Properties predicted by machine learning for real and hypothetical materials (not calculations).

- CePuH2Br4 [P-6m2]: ML-r2SCAN+rVV10 hole effective mass along [001] 32 m_e
- K4Br3F [Cmmm]: ML-r2SCAN+rVV10 hole effective mass along [001] 3.6 m_e
- Mn3(TlO3)2 [Pnnm]: ML-r2SCAN+U hole effective mass along [001] 2.21 m_e
- Cs3KMo2I10Cl2 [P-1]: ML-r2SCAN+U+rVV10 hole effective mass along [001] 2.31 m_e
- AgScW2O8 [C2/c]: ML-DFT (r2SCAN) hole effective mass along [001] 3.9 m_e
- Li2CrZrO4 [Pnma]: ML-r2SCAN+U hole effective mass along [001] 6.9 m_e
- LiUCl6 [P-31m]: ML-r2SCAN+rVV10 hole effective mass along [001] 21.9 m_e
- NaRuSeO6 [P-31c]: ML-DFT (r2SCAN) hole effective mass along [001] 17.9 m_e
- AlVMoO7 [Pnma]: ML-DFT (r2SCAN) hole effective mass along [001] 8.6 m_e
- Ba3SO2 [Immm]: ML-r2SCAN+rVV10 hole effective mass along [001] 1.56 m_e
- Dy3GaO6 [Cmc21]: ML-DFT (r2SCAN) hole effective mass along [001] 1.79 m_e
- YIn3WCl2O8 [Cm]: ML-DFT (r2SCAN) hole effective mass along [001] 5.0 m_e
- InCr(AlO3)2 [R-3]: ML-r2SCAN+U hole effective mass along [001] 4.3 m_e
- FrCuCl3 [I4/mmm]: ML-r2SCAN+rVV10 hole effective mass along [001] 1.62 m_e
- Na5NpInTe6 [Fmm2]: ML-DFT (r2SCAN) hole effective mass along [001] 2.33 m_e
- CaCuMg14Te16 [Pmmm]: ML-DFT (r2SCAN) hole effective mass along [001] 1.72 m_e
- SrMg2Zr2WO10 [P-31c]: ML-DFT (r2SCAN) hole effective mass along [001] 4.3 m_e
- Y2TiO5 [Pnma]: ML-r2SCAN+U hole effective mass along [001] 4.0 m_e
- YCrCd2Te3S2 [R3]: ML-DFT (r2SCAN) hole effective mass along [001] 1.26 m_e
- Rh(SeH)Se [Pnma]: ML-DFT (r2SCAN) hole effective mass along [001] 1.04 m_e
- Ba4OH6 [P42/nmc]: ML-DFT (r2SCAN) hole effective mass along [001] 2.07 m_e
- Nd3CoWO6S3 [P63/m]: ML-DFT (r2SCAN) hole effective mass along [001] 1.32 m_e
- ZnZrNb2O8 [Pm]: ML-DFT (r2SCAN) hole effective mass along [001] 4.0 m_e
- MnGe3Cl8 [R-3m]: ML-r2SCAN+U+rVV10 hole effective mass along [001] 4.7 m_e
- Zn2TiON2 [P21]: ML-DFT (r2SCAN) hole effective mass along [001] 2.43 m_e
- CsTl4I5 [Immm]: ML-r2SCAN+rVV10 hole effective mass along [001] 1.54 m_e
- Ca2BiPaO6 [R3]: ML-DFT (r2SCAN) hole effective mass along [001] 2.85 m_e
- Zr3Ti2Ga5Sb5O30 [P312]: ML-r2SCAN+U hole effective mass along [001] 5.0 m_e
- RbKCd2As2 [P-3m1]: ML-r2SCAN+rVV10 hole effective mass along [001] 5.4 m_e
- YFeSc2O6 [P-1]: ML-r2SCAN+U hole effective mass along [001] 6.4 m_e
- AgScO2 [R-3m]: ML-DFT (r2SCAN) hole effective mass along [001] 1.71 m_e
- Cd9O2S7 [P21]: ML-DFT (r2SCAN) hole effective mass along [001] 2.13 m_e